Estimated by a model fitted to DFT

[surrogate r2SCAN+rVV10] tetragonal TiAl (101) deposited on rhombohedral CuAlO2 (01-12) (remark: this method failed a lab check: work of separation): work of separation per unit area = 1.7 J m⁻²
[surrogate r2SCAN+rVV10] Ir (001)/FeB-type TiSi (110) interface (remark: this method has passed no lab check, and failed one on pairs that react): interface separation energy = 4.8 J m⁻²
[surrogate r2SCAN+rVV10] orthorhombic ZrTe5 (010) deposited on cubic Co2MnSi (111): work of separation per unit area = 1.8 J m⁻²
[surrogate r2SCAN+rVV10] Pmmn Cu3Sn(100) on Fm-3m NiSi2(110): work of separation per unit area = 2 J m⁻²